Values estimated by a neural network for real and hypothetical materials (not calculations)

crystal	space group	theory	result
Sn4CuTb2Ge2	Amm2	ML-r2SCAN	density 8.06 g/cm³
AgMg2Ra8	C2/m	ML-r2SCAN	elastic constant (C44) 7.1 GPa